hafnium dioxide (Pbca), vanadium substitutional on Hf, at the allowed chemical potentials that minimize its formation energy by ML-r2SCAN with HSE06 band edges (remark: further charges may be stable) => energy of defect formation with the Fermi level at the gap centre 1.16 eV
Li2TaNbO6 (R3), interstitial Na by an ML model of the study of a defect (r2SCAN, against HSE06's band edges, with one trapped carrier's self-interaction removed) (remark: further charges may be stable) => defect formation energy E_f (E_F at midgap, most favorable chemical potentials) 0.37 eV
scandium orthophosphate (I4_1/amd), Mg at an interstitial site by an ML model of the study of a defect (r2SCAN, against HSE06's band edges) (remark: further charges may be stable) => defect formation energy E_f (E_F at midgap, most favorable chemical potentials) 2.30 eV
Sn3WO6 (C2/c), Li at an interstitial site by an ML model of the study of a defect (r2SCAN+rVV10, against HSE06's band edges) (remark: further charges may be stable) => defect formation energy E_f (E_F at midgap, most favorable chemical potentials) 0.59 eV
AgSbS2 (Fdd2), N on S's site, in the growth that favours it most by ML-r2SCAN with HSE06 band edges (remark: further charges may be stable) => energy of defect formation with the Fermi level at the gap centre 2.67 eV
ordered ZnSnAs0.5P1.5 (C2), Al substitutional on Sn, at the allowed chemical potentials that minimize its formation energy by ML-r2SCAN with HSE06 band edges (remark: further charges may be stable) => energy of defect formation with the Fermi level at the gap centre 0.10 eV
magnesium carbodiimide (R-3m), Si substitutional on N, at the allowed chemical potentials that minimize its formation energy by ML-r2SCAN with HSE06 band edges (remark: further charges may be stable) => energy of defect formation with the Fermi level at the gap centre 7.93 eV
SrGaAlS4 (P4/nbm), N substitutional on S, at the allowed chemical potentials that minimize its formation energy by ML-r2SCAN with HSE06 band edges (remark: further charges may be stable) => energy of defect formation with the Fermi level at the gap centre 2.93 eV
BeZnSi2As4 (I-4), Na substitutional on Zn by an ML model of the study of a defect (r2SCAN, against HSE06's band edges) (remark: further charges may be stable) => defect formation energy E_f (E_F at midgap, most favorable chemical potentials) 1.46 eV
Ag3Ge5P6 (I-43m), H at an interstitial site by an ML model of the study of a defect (r2SCAN, against HSE06's band edges) (remark: further charges may be stable) => defect formation energy E_f (E_F at midgap, most favorable chemical potentials) 1.47 eV
ordered Ba1.5Sr0.5ZnWO6 (R3m), vacancy on the Zn sublattice, at the allowed chemical potentials that minimize its formation energy by ML-r2SCAN with HSE06 band edges (remark: further charges may be stable) => energy of defect formation with the Fermi level at the gap centre 1.03 eV
SnSiS3 (C2/m), F substitutional on S, at the allowed chemical potentials that minimize its formation energy by ML-r2SCAN+rVV10 with HSE06 band edges (remark: further charges may be stable) => energy of defect formation with the Fermi level at the gap centre 0.71 eV